A fitted model's guesses for materials that may not exist (not calculations):

Crystal; Space group; Functional; −ε′/ε″ (633 nm)
Sn₁₄RhZr; Cmmm; ML-r2SCAN meta-GGA; 0.56
In₃Y₇La₂₁Si; Fm3̄m; ML-r2SCAN meta-GGA; 0.52
Hf4Zr3Sn; Immm; ML-r2SCAN meta-GGA; 0.12
Sc₃Al₃NiTe₂Pd₃; Pm; ML-r2SCAN meta-GGA; 0.01
Ca4ZrGa2; R-3m; ML-r2SCAN meta-GGA; 0.12
V₅Ca₄Y; P4/mmm; ML-r2SCAN meta-GGA; 0.17
Mg₃Ta; P6̄m2; ML-r2SCAN meta-GGA; 0.62
Zn₃PtLa₂; Pmm2; ML-r2SCAN meta-GGA; 0.90
CdCu₂Zr; Fm3̄m; ML-r2SCAN meta-GGA; 0.09
MoV₂Hf; Immm; ML-r2SCAN meta-GGA; 0.01
CuRuCa₂; Fm3̄m; ML-r2SCAN meta-GGA; 0.74
Al₉Ag₂Sr₃; Immm; ML-r2SCAN meta-GGA; 0.11